Estimates, from a fitted model

For each compound: ML-estimated bandgap [eV]; ML-estimated Young's modulus [GPa]
Ba2SiO3F2: 6.70 83
Ga0.68In0.32As0.134Sb0.866: 0.48 72
Hf0.59Ti0.41Se2: 0.38 56
Li2SrGeSe4 (I-42m): 2.55 45.1
Ni(VF6)2: 2.67 42.3
AlSe2NCl4: 3.11 12.9
K2VCuS3.84Se0.16: 1.81 28.0
Sc0.95B0.05Ta2NO5: 2.77 241